Machine-learning estimates for real and hypothetical materials

ML-PBEsol+U predicts that LiMnV2Cl6F4 (R-3, rhombohedral) has a low-frequency dielectric constant of 9.0.
ML-r2SCAN predicts that Al2Ge2O7 (C2/c, monoclinic) has a low-frequency dielectric constant of 7.4.
ML-r2SCAN+U and HSE06 predicts that Fe7Te2O9F9 (P21/c) has a low-frequency dielectric constant of 12.5.
ML-r2SCAN predicts that Cs2AuNO4 (C2/m) has a low-frequency dielectric constant of 6.20.
ML-r2SCAN gives K3NaSiP3 (P1, triclinic) a low-frequency dielectric constant of 9.5.
ML-r2SCAN and HSE06 gives Zr3TeO8 (Pca21) a low-frequency dielectric constant of 27.2.
ML-r2SCAN predicts that BaTi(VO4)2 (C2/m, monoclinic) has a low-frequency dielectric constant of 21.2.
ML-r2SCANh gives Ta4Sn2Bi3Sb9O30 (Cc, monoclinic) a low-frequency dielectric constant of 39.7.